A fitted model's guesses for real and hypothetical materials:

[ML-r2SCAN meta-GGA] Pt5Ga2 [No. 72]: resistivity times mean free path = 16.5 ×10⁻¹⁶ Ω m²
[ML-r2SCAN meta-GGA] Ba2Au4AlGe3 [P-4m2]: interband ε2 (5 eV) = 6.59
[ML-r2SCAN+U] ZnCoSi2O6 [No. 15], 300 K: four phonon percent of heat carrying phonons scattering = 8.2
[ML-r2SCAN meta-GGA] OsSi4 [P-1]: total infrared intensity = 1682 km/mol